Machine-learning estimates, not calculations

We ran estimated r2SCAN+rVV10 on a Ga(010) coating on WC-terminated W$_2$C(110) (ζ-Fe2N type) (remark: this method has passed no lab check, and failed one on pairs that react) and found that its work of separation is 3 J/m². We ran estimated r2SCAN+rVV10 on Pm-3m HfIr3(110) on Pa-3 CuS2(100) and found that its work of separation is 3.2 J/m².